A fitted model's guesses for materials that may not exist (not simulated directly)

We ran ML-DFT (r2SCAN) on CaPbO₃ (calcium metaplumbate) (C2) and found that its longitudinal wave speed c_L is 5.03 km s⁻¹.
We ran ML-DFT (r2SCAN) on Ni₂PtSi (I4/mcm) and found that its longitudinal wave speed c_L is 5.40 km s⁻¹.
When Ho₇Al₇Cu₁₄GeTe₂₉ (P2₁) is calculated with ML-DFT (r2SCAN), the longitudinal wave speed c_L is 3.64 km s⁻¹.
We ran ML-DFT (r2SCAN) on Sc4Ir3Ga (R-3m) and found that its longitudinal wave speed c_L is 4.77 km s⁻¹.